Estimated by a model fitted to DFT

3C-Ag(110)/tetragonal TiAl$_{3}$(112) / ML-estimated r2SCAN+rVV10 / work of separation 2.1 J/m²
tetragonal Mo$_{5}$Ge$_{3}$(110)/hexagonal CdSe(11$\bar{2}$0) / ML-estimated r2SCAN+rVV10 (remark: this method failed a lab check: work of separation) / work of separation 1.64 J/m²
tetragonal CrO$_{2}$(101)/bcc Cs(110) / ML-estimated r2SCAN+rVV10 / work of separation 1.76 J/m²
cubic CdTe(100)/tetragonal Ba$_{2}$SnO$_{4}$(001) / ML-estimated r2SCAN+rVV10 / work of separation 0.48 J/m²
orthorhombic Ru$_{5}$Si$_{3}$(010)/InSe(0001) (P6$_{3}$/mmc) / ML-estimated r2SCAN+rVV10 (remark: this method failed a lab check: work of separation) / work of separation 0.82 J/m²
Fd-3m YPt2(100) on P63/mmc AuSn(10-10) / ML-estimated r2SCAN+rVV10 / work of separation 2.58 J/m²
tetragonal Nb$_{5}$Si$_{3}$(101)/tetragonal TiAl$_{3}$(112) / ML-estimated r2SCAN+rVV10 / work of separation 3.44 J/m²
hexagonal NbN(10$\bar{1}$0)/α-Li$_{2}$O(111) / ML-estimated r2SCAN+rVV10 (remark: this method failed a lab check: work of separation) / work of separation 0.82 J/m²
brookite-type TiO$_{2}$(001) covered by TiN(001) / ML-estimated r2SCAN+rVV10 (remark: this method failed a lab check: a work of adhesion's change between two substrates) / work of separation 1.41 J/m²
rhombohedral PdCoO$_{2}$(01$\bar{1}$2)/monoclinic MoTe$_{2}$(001) / ML-estimated r2SCAN+rVV10 / work of separation 0.78 J/m²
trigonal SiTe$_{2}$(0001)/tetragonal Ti$_{4}$O$_{5}$(101) / ML-estimated r2SCAN+rVV10 / work of separation 2.76 J/m²
tetragonal Ta$_{2}$Se(001)/γ-Ni(100) / ML-estimated r2SCAN+rVV10 / work of separation 1.93 J/m²
Fm-3m HgPo(110) on Pnma GeS(100) / ML-estimated r2SCAN+rVV10 (remark: this method failed a lab check: work of separation) / work of separation 0.45 J/m²
trigonal La$_{2}$O$_{2}$Se(0001)/α-Li$_{2}$O(111) / ML-estimated r2SCAN+rVV10 / work of separation 0.54 J/m²
GdFeO3-type SrRuO$_{3}$(010)/hexagonal Hf$_{5}$Al$_{3}$N(10$\bar{1}$0) / ML-estimated r2SCAN+rVV10 / work of separation 4.23 J/m²
I4/m Zr5Te4(110) on Pm-3m HfIr3(100) / ML-estimated r2SCAN+rVV10 / work of separation 2.84 J/m²
hexagonal NbB$_{2}$(0001)/orthorhombic LaRh(111) / ML-estimated r2SCAN+rVV10 / work of separation 3.42 J/m²
Ni$_{2}$B(112) covered by Sb(0001) / ML-estimated r2SCAN+rVV10 (remark: this method has passed no lab check, and failed one on pairs that react) / work of separation 1.95 J/m²
Pm-3n Mo3Ge(100) on Fm-3m LuN(100) / ML-estimated r2SCAN+rVV10 (remark: this method failed a lab check: work of separation) / work of separation 2.5 J/m²
BaO(110) covered by Zn(0001) / ML-estimated r2SCAN+rVV10 (remark: this method failed a lab check: a work of adhesion's change between two substrates) / work of separation 1.1 J/m²
MAX-phase Ti$_{2}$GaN(0001)/hexagonal Ru$_{7}$B$_{3}$(10$\bar{1}$0) / ML-estimated r2SCAN+rVV10 / work of separation 5.77 J/m²
rhombohedral MoB$_{2}$(01$\bar{1}$2)/monoclinic Nb$_{2}$Se(100) / ML-estimated r2SCAN+rVV10 / work of separation 2.76 J/m²
trigonal Zr$_{5}$Te$_{6}$(11$\bar{2}$0)/orthorhombic inverse perovskite Sr$_{3}$SiO(001) / ML-estimated r2SCAN+rVV10 (remark: this method failed a lab check: work of separation) / work of separation 1.08 J/m²
P-3m1 CaMg2N2(0001) on F-43m SiC(110) / ML-estimated r2SCAN+rVV10 / work of separation 2.25 J/m²